| crystal | symmetry | system | theory | remark | result |
|---|---|---|---|---|---|
| FeRuIr2 | I4/mmm | - | ML-DFT (r2SCAN) | - | ρλ along the worst axis 13.1 ×10⁻¹⁶ Ω m² |
| Ca2RuPd3Sb4 | P1 | - | ML-DFT (r2SCAN) | - | C33 127 GPa |
| Ta2Ga2C | R-3m | - | ML-DFT (r2SCAN) | - | energy of cohesion 6.25 eV/atom |
| Y3MoO7 | Amm2 | - | ML-r2SCAN and HSE06 | - | highest transverse thin-film piezoelectric coefficient e31,f 1.02 C/m² |
| hexagonal NbSi2(10-10)/monoclinic LaTaO4(100) interface | - | - | ML-r2SCAN+rVV10 with HSE06 band edges | this method failed a lab check | barrier height ΦBp 4.36 eV |
| Y2CoPd | No. 123 | - | ML-DFT (r2SCAN) | - | spin polarization of the density of states at the Fermi level 23 % |
| Rb4AuI2Br | P2/m | - | ML-r2SCAN+rVV10 | - | E_coh (SOC) 2.69 eV/atom |
| Cu2B2Se3S | C2 | at 300 K | ML-DFT (r2SCAN) | - | percentage contribution of four-phonon processes to the scattering of heat-carrying phonons 6.8 |
| ZrPtMnPd | No. 216 | - | ML-DFT (r2SCAN) | probably metallic, and in good metals electrons carry most of the heat | κph,min 0.642 W m-1 K-1 |
| PtAg4 | No. 229 | - | ML-DFT (r2SCAN) | - | 633 nm reflectance 69.5 % |
| Lu2HfO4(CO3) | P-1 | - | ML-hybrid DFT (HSE06) | - | refraction index 1.88 |
| Ti4PtN2 | No. 63 | - | ML-DFT (r2SCAN) | - | 633 nm reflectance 54.7 % |
| RbFe2P2 | No. 139 | - | ML-DFT (r2SCAN) | - | imaginary part of the dielectric constant due to interband transitions at 0.5 eV 5.5 |
| Li14SnGe9W4Se4O6 | No. 2 | - | ML-r2SCAN+rVV10 | - | mean atomic volume 15.1 Å3/atom |
| Pb(001) on Ti-ended Ti2SC(0001) (211 MAX structure) | - | - | ML-r2SCAN+rVV10 | this method failed a lab check | Wad (capped at 2γ_metal) 0.93 J m⁻² |
| Mn3CuGeBr8F2 | No. 12 | - | ML-r2SCAN+rVV10 and HSE06 | - | max. polar LO freq. 388 cm-1 |